Machine-learning estimates, not calculations

| compound | method | remark | work of separation [J/m²] |
|---|---|---|---|
| cubic TiN (100) on a rhombohedral CaSnF$_{6}$ (11-20) substrate | estimated r²SCAN+rVV10 | this method failed a lab check: work of separation | 0.9 |
| cubic Mo$_{3}$Ge (100) on a bcc Ta (100) substrate | estimated r²SCAN+rVV10 | - | 4.8 |
| tetragonal TiAlN$_{2}$ (001) [rock salt (100)] on a cubic SrTiO$_{3}$ (100) substrate | estimated r²SCAN+rVV10 | this method failed a lab check: work of separation | 2.2 |
| P4/mbm V3B2(201) on Fm-3m Co2MnGe(110) | estimated r²SCAN+rVV10 | - | 5.2 |
| cubic HfW$_{2}$ (111) on an orthorhombic Ge$_{2}$ON$_{2}$ (010) substrate | estimated r²SCAN+rVV10 | this method failed a lab check: work of separation | 4.3 |
| C49 ZrSi$_{2}$ (001) on a cubic Cu$_{3}$NbS$_{4}$ (100) substrate | estimated r²SCAN+rVV10 | this method failed a lab check: work of separation | 1.3 |
| trigonal Sc$_{2}$C (0001) on a HfO$_{2}$ (010) (Pbca) substrate | estimated r²SCAN+rVV10 | this method failed a lab check: work of separation | 2.8 |
| cubic NaBr (100) on an orthorhombic LaAsTe (101) substrate | estimated r²SCAN+rVV10 | - | 0.4 |
| cubic LaN (100) on a tetragonal AlInAs$_{2}$ (001) [zincblende (100)] substrate | estimated r²SCAN+rVV10 | - | 1 |
| tetragonal Ta$_{2}$Ni (211) on an orthorhombic Y$_{4}$C$_{5}$ (110) substrate | estimated r²SCAN+rVV10 | - | 3.3 |
| bcc Cs (111) on a hexagonal CdS (0001)A substrate | estimated r²SCAN+rVV10 | this method failed a lab check: work of separation | 1.1 |
| hexagonal NbN (10-11) on an orthorhombic BaZnOS (001) substrate | estimated r²SCAN+rVV10 | this method failed a lab check: work of separation | 1.3 |
| tetragonal ZnCN$_{2}$ (100) on an orthorhombic RuAs$_{2}$ (010) substrate | estimated r²SCAN+rVV10 | - | 0.7 |
| hexagonal WC (11-20) on a fcc Pd (110) substrate | estimated r²SCAN+rVV10 | - | 4.7 |
| P4/mmm MnPt(001) on Fd-3m YPt2(100) | estimated r²SCAN+rVV10 | - | 3.8 |
| cubic TiW (110) [bcc (110)] on a tetragonal MnIr (112) substrate | estimated r²SCAN+rVV10 | - | 4.7 |